Neural-network predictions

crystal & symmetry & case & method & remark & charge-state transition level (+/0) referenced to the VBM [eV] \\
\hline
Li2WSe4 & I-42m & interstitial W & ML-HSE06 & further charges may be stable & 1.39 \\
ScAl7N8 & Cm & Al on N's site & ML-HSE06 & further charges may be stable & 3.53 \\
Ba$_{2}$LaTaO$_{6}$ & P2$_{1}$/c & yttrium at the barium position (YBa) & ML-r2SCAN with HSE06 band edges & further charges may be stable & 4.76 \\
PdZrO$_{4}$ & P2/c & iridium at the palladium position (IrPd) & ML-r2SCAN+rVV10 with HSE06 band edges & further charges may be stable & 1.57 \\
CsHgSb & Pbca & tungsten at the antimony position (WSb) & ML-r2SCAN with HSE06 band edges & further charges may be stable & 0.38 \\
AgBiSe$_{2}$ & R$\bar{3}$m & interstitial hydrogen atom (H$_{i}$) & ML-HSE06 & further charges may be stable & 0.69 \\
weberite Ca$_{2}$Sb$_{2}$O$_{7}$ & - & terbium at the calcium position (TbCa) & ML-HSE06 & further charges may be stable; 4f levels left out & 3.80 \\
H$_{12}$C$_{9}$N$_{2}$O$_{4}$ & Pna2$_{1}$ & nitrogen vacancy (VN) & ML-HSE06 & further charges may be stable & 0.86 \\
Sr$_{3}$Al$_{2}$P$_{4}$ & C2/c & yttrium at the strontium position (YSr) & ML-HSE06 & further charges may be stable & 1.84 \\
GaAs & F$\bar{4}$3m & arsenic interstitial (As$_{i}$) & ML-HSE06 & further charges may be stable & 0.58 \\
NH$_{4}$SmI$_{4}$ & P2/c & antisite nitrogen on the samarium sublattice (NSm) & ML-HSE06 & further charges may be stable; 4f levels left out & 0.66 \\
Ta4Co5As5 & I-4 & O on As's site & ML-r2SCAN with HSE06 band edges & further charges may be stable & 0.71 \\
In$_{2}$Se$_{3}$ & C2/c & fluorine at the selenium position (FSe) & ML-HSE06 & further charges may be stable & 1.21 \\
LaBiCu$_{2}$O$_{2}$Se$_{2}$ & P4mm & chlorine at the selenium position (ClSe) & ML-r2SCAN with HSE06 band edges & further charges may be stable & 1.02 \\
Bi$_{2}$SeS$_{2}$ & R$\bar{3}$m & chlorine at the sulfur position (ClS) & ML-r2SCAN+rVV10 with HSE06 band edges & further charges may be stable & 1.33 \\
CaSe & Fm-3m & Ni on Ca's site & ML-HSE06 & further charges may be stable & 0.01 \\
Sr$_{2}$TiO$_{4}$ & P2$_{1}$/c & hafnium at the titanium position (HfTi) & ML-HSE06 & further charges may be stable & 1.02 \\
BiPO4 & I41/amd & P on Bi's site & ML-r2SCAN with HSE06 band edges & further charges may be stable & 1.49 \\
TiO2 & P42/mnm & N on O's site & ML-r2SCAN with HSE06 band edges & further charges may be stable & 0.82 \\
GeSe$_{2}$ & Fdd2 & aluminum at the germanium position (AlGe) & ML-HSE06 & further charges may be stable & 0.30 \\
Ba$_{2}$GeTe$_{2}$S$_{2}$ & P2$_{1}$/m & germanium vacancy (VGe) & ML-r2SCAN+rVV10 with HSE06 band edges & further charges may be stable & 0.59 \\
Ba$_{4}$Sb$_{6}$O$_{19}$ & I23 & lanthanum at the barium position (LaBa) & ML-HSE06 & further charges may be stable & 2.73 \\
GeSb$_{2}$Se$_{4}$ & R$\bar{3}$m & selenium vacancy (VSe) & ML-HSE06 & further charges may be stable & 0.39 \\
Sr$_{2}$Ba$_{2}$O$_{2}$SeS & P3m1 & lithium at the strontium position (LiSr) & ML-HSE06 & further charges may be stable & 0.34 \\
SrMgAsF & P4/nmm & Sr on Mg's site & ML-r2SCAN with HSE06 band edges & further charges may be stable & 0.15 \\
Ba2Ni3F10 & C2/m & F vacancy & ML-DD-RSH-CAM & further charges may be stable & 6.40 \\
BSe$_{3}$ & P$\bar{1}$ & selenium vacancy (VSe) & ML-r2SCAN+rVV10 with HSE06 band edges & further charges may be stable & 0.06 \\
C$_{6}$H$_{6}$N$_{4}$O$_{4}$ & Cc & antisite hydrogen on the oxygen sublattice (HO) & ML-HSE06 & further charges may be stable & 0.74 \\
Y$_{2}$TiO$_{5}$ & Pnma & niobium at the titanium position (NbTi) & ML-DD-RSH-CAM & further charges may be stable & 5.07 \\
BaGa$_{4}$O$_{7}$ & Pmn2$_{1}$ & chlorine at the oxygen position (ClO) & ML-HSE06 & further charges may be stable & 4.38 \\
K$_{2}$ThCd$_{2}$GeTe$_{4}$S$_{3}$ & I$\bar{4}$ & tellurium vacancy (VTe) & ML-DD-RSH-CAM & further charges may be stable & 1.00 \\
Mg$_{4}$Nb$_{2}$O$_{9}$ & P$\bar{3}$c1 & iron at the niobium position (FeNb) & ML-r2SCAN with HSE06 band edges & further charges may be stable & 1.07 \\